Rough figures, taken from calculations and perturbed at random

According to approximate HSE06, a nearest-neighbor pair of interstitial H and Mg replacing a Hf atom in o-HfO2 (space group Pca21) (remark: the host may rearrange around Mg_Hf(0)) has a neutral binding energy of 4.7 eV. According to approximate HSE06, Mn interstitial in the 0 charge state in Al2O3 (space group C2/m) (θ-phase, unpaired electrons: 3) has a migration barrier (along [0 1 0]) of 0.28 eV.